# Properties predicted by machine learning for known or invented materials (not calculations)

According to ML-HSE06 hybrid DFT, a missing Sr atom in tetragonal Sr₄As₂Se (No. 122) (remark: further charges may be stable) has a (1+/0) charge transition level above the VBM of 0.14 eV.
At the ML-DD-RSH-CAM level, a Pt-on-Cr substitution in orthorhombic AlCrO₄F (No. 62) (remark: further charges may be stable) shows a (1+/0) charge transition level above the VBM of 2.47 eV.
According to ML-r2SCAN with HSE06 band edges, a N-on-Al antisite defect in monoclinic ordered In₀.₇₅Al₀.₂₅N (No. 6) (remark: further charges may be stable) has a (1+/0) charge transition level above the VBM of 1.26 eV.
According to ML-HSE06 hybrid DFT, a Mg-on-Ga substitution in monoclinic CaLaGa₃S₇ (No. 4) (remark: further charges may be stable) has a (1+/0) charge transition level above the VBM of 0.58 eV.
At the ML-DD-RSH-CAM level, a Ca-on-Cu substitution in tetragonal Cu₂CdSiTe₄ (No. 121) (remark: further charges may be stable) shows a (1+/0) charge transition level above the VBM of 1.46 eV.
According to ML-r2SCAN with HSE06 band edges, a missing Rb atom in monoclinic RbSnF₅ (No. 15) (remark: further charges may be stable) has a (1+/0) charge transition level above the VBM of 0.98 eV.
At the ML-HSE06 hybrid DFT level, an I-on-Te substitution in monoclinic Bi₂Te₃ (bismuth telluride) (No. 12) (remark: further charges may be stable) shows a (1+/0) charge transition level above the VBM of 0.58 eV.
According to ML-HSE06 hybrid DFT, a missing F atom in tetragonal ZnAgSeF (No. 129) (remark: further charges may be stable) has a (1+/0) charge transition level above the VBM of 1.28 eV.